Machine-learning estimates, not calculations

{"formula": "PtSe2 (0001) (P-3m1)/MoS2 (0001) (P6_3/mmc) interface", "xc": "ML-predicted r2SCAN+rVV10", "remark": "this method failed a lab check: work of separation", "work of separation [J/m²]": 0.32}
{"formula": "I-42m Cu2CdGeTe4(001) on Fm-3m LiF(100)", "xc": "ML-predicted r2SCAN+rVV10", "work of separation [J/m²]": 0.23}
{"formula": "LaSn3 (100) (Pm-3m)/CoGe (100) (C2/m) interface", "xc": "ML-predicted r2SCAN+rVV10", "work of separation [J/m²]": 2.04}
{"formula": "P-3m1 BaMg2P2(0001) on C2/c BiVO4(010)", "xc": "ML-predicted r2SCAN+rVV10", "work of separation [J/m²]": 1.23}
{"formula": "P6/mmm CoSn(0001) on Cmcm BaPd(010)", "xc": "ML-predicted r2SCAN+rVV10", "work of separation [J/m²]": 1.71}
{"formula": "Ag (100) (Fm-3m)/WS2 (0001) (P6_3/mmc) interface", "xc": "ML-predicted r2SCAN+rVV10", "remark": "this method failed a lab check: work of separation", "work of separation [J/m²]": 0.76}
{"formula": "film of Sb (0001) on rock salt-type NbC (110)", "xc": "ML-predicted r2SCAN+rVV10", "remark": "this method has passed no lab check, and failed one on pairs that react", "work of separation [J/m²]": 1.39}
{"formula": "I4/mmm NbGa3(001) on Pmmn Cu3Al(021)", "xc": "ML-predicted r2SCAN+rVV10", "work of separation [J/m²]": 2.86}
{"formula": "LaZn (100) (Pm-3m)/CdTe (110) (F-43m) interface", "xc": "ML-predicted r2SCAN+rVV10", "remark": "this method failed a lab check: work of separation", "work of separation [J/m²]": 1.63}
{"formula": "AgMg(110) on LiYF4(101) (scheelite structure)", "xc": "ML-predicted r2SCAN+rVV10", "remark": "this method failed a lab check: a work of adhesion's change between two substrates", "work of separation [J/m²]": 0.54}
{"formula": "ThTe (110) (Pm-3m)/ZnSnP2 (110) (I-42d) interface", "xc": "ML-predicted r2SCAN+rVV10", "remark": "this method failed a lab check: work of separation", "work of separation [J/m²]": 1.84}
{"formula": "Cr (100) (Im-3m)/FeRh (100) (Pm-3m) interface", "xc": "ML-predicted r2SCAN+rVV10", "work of separation [J/m²]": 5.39}
{"formula": "Ti5Si4 (001) (P4_12_12)/TaAs2 (20-1) (C2/m) interface", "xc": "ML-predicted r2SCAN+rVV10", "work of separation [J/m²]": 2.64}
{"formula": "Pm-3m LuPd(110) on Fm-3m InTe(100)", "xc": "ML-predicted r2SCAN+rVV10", "work of separation [J/m²]": 1.67}
{"formula": "Cmcm CaTi2O4(010) on Cmcm VB(010)", "xc": "ML-predicted r2SCAN+rVV10", "work of separation [J/m²]": 3.27}
{"formula": "Y2Ti2O7 (100) (Fd-3m)/ZrO2 (001) (P4_2/nmc) interface", "xc": "ML-predicted r2SCAN+rVV10", "work of separation [J/m²]": 2.05}